Surrogate-model predictions

{"compound": "R-3c Zr3O(10-11) on P-6m2 MoC(11-20)", "method": "ML-estimated r2SCAN+rVV10", "work of separation [J/m²]": 4.8}
{"compound": "LaGaO₃(001) on top of KPrO₂(10-14)", "method": "ML-estimated r2SCAN+rVV10", "work of separation [J/m²]": 0.9}
{"compound": "YMg(100) on top of Mn₃Ga(001)", "method": "ML-estimated r2SCAN+rVV10", "work of separation [J/m²]": 2.74}
{"compound": "RuAl(110)/Ni₂B(112) interface", "method": "ML-estimated r2SCAN+rVV10", "remark": "this method has passed no lab check, and failed one on pairs that react", "work of separation [J/m²]": 4.37}
{"compound": "Yb(100) on top of Zr₅Si₃(10-10)", "method": "ML-estimated r2SCAN+rVV10", "work of separation [J/m²]": 2.03}
{"compound": "P63/mmc Mo2GaC(10-12) on P-3m1 CaMg2N2(0001)", "method": "ML-estimated r2SCAN+rVV10", "remark": "this method failed a lab check: work of separation", "work of separation [J/m²]": 2.18}
{"compound": "Fm-3m YP(100) on Pm-3m LaPb3(100)", "method": "ML-estimated r2SCAN+rVV10", "work of separation [J/m²]": 1.01}
{"compound": "Ti₂AlN(0001) on top of DyH₂(110)", "method": "ML-estimated r2SCAN+rVV10", "work of separation [J/m²]": 2.16}
{"compound": "Ce(111)/NaTaO₃(001) interface", "method": "ML-estimated r2SCAN+rVV10", "remark": "this method failed a lab check: a work of adhesion's change between two substrates", "work of separation [J/m²]": 1.82}
{"compound": "Zr(0001) on top of MgGeAs₂(110)", "method": "ML-estimated r2SCAN+rVV10", "remark": "this method failed a lab check: work of separation", "work of separation [J/m²]": 2.6}
{"compound": "YSF(10-10) on top of LiBr(110)", "method": "ML-estimated r2SCAN+rVV10", "work of separation [J/m²]": 0.44}
{"compound": "tetragonal MoO₂(100) on top of Bi₂O₃(010)", "method": "ML-estimated r2SCAN+rVV10", "remark": "this method failed a lab check: work of separation", "work of separation [J/m²]": 0.43}
{"compound": "NbB(010) on top of PtCoO₂(11-20)", "method": "ML-estimated r2SCAN+rVV10", "work of separation [J/m²]": 4.15}
{"compound": "LaSeF(0001) on top of MnTe(0001)", "method": "ML-estimated r2SCAN+rVV10", "work of separation [J/m²]": 1.03}
{"compound": "NbRh₃(100) on top of Pt₃Si(110)", "method": "ML-estimated r2SCAN+rVV10", "work of separation [J/m²]": 4.76}
{"compound": "Y(0001)/AlPO₄(10−12) interface", "method": "ML-estimated r2SCAN+rVV10", "remark": "this method failed a lab check: a work of adhesion's change between two substrates", "work of separation [J/m²]": 1.94}
{"compound": "Ba₂PdF₆(100) on top of MgO(100)", "method": "ML-estimated r2SCAN+rVV10", "work of separation [J/m²]": 0.81}
{"compound": "P-3m1 Co2AlSi2(0001) on P2/c GdTaO4(010)", "method": "ML-estimated r2SCAN+rVV10", "remark": "this method failed a lab check: work of separation", "work of separation [J/m²]": 0.99}
{"compound": "TiRu(110) on top of Nb₆C₅(11-1)", "method": "ML-estimated r2SCAN+rVV10", "work of separation [J/m²]": 4.01}
{"compound": "PdCoO₂(01-12) on top of InGaAs₂(112) [zincblende (110)]", "method": "ML-estimated r2SCAN+rVV10", "remark": "this method failed a lab check: work of separation", "work of separation [J/m²]": 1.42}
{"compound": "CuInSe₂(110) on top of AlInAs₂(100) [zincblende (110)]", "method": "ML-estimated r2SCAN+rVV10", "work of separation [J/m²]": 1.44}
{"compound": "W(110)/NaCl(110) interface", "method": "ML-estimated r2SCAN+rVV10", "remark": "this method failed a lab check: a work of adhesion's change between two substrates", "work of separation [J/m²]": 0.64}
{"compound": "VTc(111) on top of triclinic HfZrO₄(001) [baddeleyite (001)]", "method": "ML-estimated r2SCAN+rVV10", "remark": "this method failed a lab check: work of separation", "work of separation [J/m²]": 2.57}
{"compound": "Ti₅Si₄(100) on top of KYS₂(0001)", "method": "ML-estimated r2SCAN+rVV10", "remark": "this method failed a lab check: work of separation", "work of separation [J/m²]": 0.41}